To the reader: each result here is what a machine-learned model estimates the named functional would give, not a calculation or measurement. Some random noise has been added.

Result for a substitutional Sb atom as a nearest neighbour of Au substituting for Si in Si (Fd-3m), ML-predicted HSE06 level, neutral-pair binding energy: 1.55 eV.
For a system consisting of Pd(001)/ZrO2(-111) (baddeleyite structure) with 7.9 Cl atoms per square nanometre between film and substrate (remark: not checked against measurements), the ML-predicted r2SCAN relaxed separation work (lower of the values for leaving the impurity on the film or on the substrate) is 0.22 J/m².
The value we adopt for the ML-predicted HSE06 complex binding energy (sum of the two neutral formation energies minus that of the neutral pair) of C substituting for O next to a single Mo atom replacing Si in Si2N2O is 3.19 eV.
As for Rh(111) on O-ended delafossite-type PdCoO2(0001) with an amount of S equivalent to 0.86 ML trapped beneath the film (remark: this method has passed no lab check, and failed one on pairs that react), the work of separation with ML-predicted r2SCAN+rVV10 comes out at about 0.6 J/m².
Our ML-predicted HSE06 estimate of the association energy (energy released on pairing, with all species neutral) for Bi at a site normally held by O in the first coordination shell of the Cl_i defect in bixbyite In2O3 is 3.2 eV.
The ML-predicted r2SCAN interface segregation energy (referenced to the dopant inside the semiconductor, negative if the best interface site attracts it) for the NiSi2/Si(110) heterointerface hosting substitutional S (remark: an idealized interface) is -1.5 eV.
We report the ML-predicted HSE06 total binding energy (neutral cluster relative to all its separate neutral parts, positive if bound) for the TeMgV complex in Si as 5.4 eV.
Estimated interface segregation energy for the Mn_i defect at the Si(001) face beneath a layer of amorphous Al2Mg2O5 (remark: an idealized interface; a learned potential made the glass) (ML-predicted r2SCAN): 0.21 eV.
Turning to the Cu_i defect at the boundary between Si(001) and a film of RhSi (remark: an idealized interface), the ML-predicted r2SCAN segregation energy per atom (most stable interface position minus a position inside the semiconductor) amounts to -2.3 eV.
As for a single C interstitial immediately neighbouring one Zr atom in place of a host Ce atom in fluorite CeO2, the binding energy (cost of moving the two defects far apart, all species neutral) with ML-predicted HSE06 comes out at 3.1 eV.
Estimated interfacial segregation energy (energy at the preferred interface site, taking the semiconductor interior as zero) for the Ru_i defect in the interfacial region of Pt2Si/SiGe(110) (remark: an idealized interface) (ML-predicted r2SCAN): about -2.4 eV.
For the interface segregation energy (referenced to the dopant inside the semiconductor, negative if the best interface site attracts it) of an interstitial Na atom sitting between the YIn3 film and the Ge(111) surface (remark: an idealized interface), ML-predicted r2SCAN yields -0.2 eV.
Note on the Pd_i defect directly beside a single Ga atom replacing Ti in rutile TiO2: association energy (energy released on pairing, with all species neutral) with ML-predicted HSE06 is 3.4 eV.
The ML-predicted r2SCAN+rVV10 data give the relaxed interfacial work of separation for Ga2O3(100) (β-gallia structure) covered first with 1.0e15 O atoms per square centimetre and then with Rh(111) (remark: this method failed a lab check: a work of adhesion's change between two substrates) as 0.6 J/m².
The interfacial work of separation obtained with ML-predicted r2SCAN+rVV10 for Sn(100) in contact with SiO2(111) (α-cristobalite structure) across an interface containing a sheet density of 1.2e15 Zr atoms per cm² (remark: this method failed a lab check: a work of adhesion's change between two substrates) is 2.0 J/m².
Turning to CeO2 containing a single Sr atom replacing Ce and Ru at a site normally held by Ce as nearest neighbours, the ML-predicted HSE06 pair stabilization energy (energy saved by combining two neutral defects into a neutral complex) amounts to 0.4 eV.
